Surrogate-model predictions

InGaZnO$_4$ (P2/m, No. 10), scandium replacing gallium adjacent to a vacancy on the indium sublattice, alloy in an ordered configuration
functional: estimated HSE06
remark: shallow levels aren't counted
transition level above valence band (0/-2): 1.35 eV

ZnO, vacancy-mediated iron diffusion on the zinc sublattice, +1 charge state
functional: ML-estimated r2SCAN
migration barrier: 1.47 eV

β-Ga$_2$O$_3$, niobium replacing gallium adjacent to tin replacing gallium
functional: estimated HSE06
binding energy (positive if they attract) (Nb_Ga(0) + Sn_Ga(+1) → Nb_Ga–Sn_Ga(+1)): 0.02 eV

GaAs, zinc replacing gallium adjacent to a gallium interstitial
functional: ML-predicted HSE06
remark: shallow levels aren't counted
transition level above valence band (+2/0): 0.85 eV

cubic BN, oxygen replacing nitrogen adjacent to tungsten replacing boron
functional: ML-predicted HSE06
binding energy (positive if they attract) (O_N(+1) + W_B(-1) → O_N–W_B(0)): 2.62 eV

GaSb, Co$_{i}$ diffusion, +3 charge state
functional: surrogate r2SCAN
migration barrier: 0.8 eV

bixbyite In$_2$O$_3$, sodium replacing indium adjacent to a hydrogen interstitial defect
functional: estimated HSE06
binding energy (positive if they attract) (Na_In(-2) + H_i(+1) → Na_In–H_i(-1)): 1.39 eV

zinc-blende AlAs (F-43m), Be on Al's site next to Mo on Al's site
functional: ML-predicted HSE06
binding energy (positive if they attract) (Fermi level at the conduction band's bottom): -0.17 eV

monoclinic ZrO$_2$ (P2$_1$/c, No. 14), magnesium replacing zirconium adjacent to yttrium replacing zirconium
functional: estimated HSE06
remark: shallow levels aren't counted
transition level above valence band (+1/0): 0.62 eV

HfO$_2$ (Pca2$_1$, No. 29), silicon replacing hafnium adjacent to tungsten replacing hafnium
functional: estimated HSE06
remark: shallow levels aren't counted
transition level above valence band (-6/-8): 5.94 eV

4H-SiC (P63mc), In on Si's site next to Si on C's site
functional: ML-HSE06
remark: shallow levels aren't counted
transition level above valence band (0/-1): 1.4 eV

hexagonal La$_2$O$_3$, lithium interstitial defect adjacent to a nitrogen interstitial defect
functional: surrogate HSE06
binding energy (positive if they attract) (Li_i(+1) + N_i(+3) → Li_i–N_i(+4)): 0 eV

wurtzite AlN (P63mc), Mn on Al's site next to Zn on Al's site
functional: ML-estimated HSE06
remark: shallow levels aren't counted
transition level below conduction band (+1/0): 4.5 eV

wurtzite BeO (P63mc), Ga on Be's site next to Se on O's site
functional: ML-predicted HSE06
binding energy (positive if they attract) (Ga_Be(+1) + Se_O(+1) → Ga_Be–Se_O(+2)): -0.64 eV

anatase (TiO$_2$), chlorine replacing oxygen adjacent to selenium replacing oxygen
functional: estimated HSE06
remark: shallow levels aren't counted
transition level below conduction band (+3/+1): 1.74 eV

θ-Al$_2$O$_3$ (C2/m, No. 12), barium replacing aluminum adjacent to a vacancy on the aluminum sublattice
functional: ML-estimated HSE06
binding energy (positive if they attract) (Ba_Al(-1) + v_Al(-3) → Ba_Al–v_Al(-4)): -0.43 eV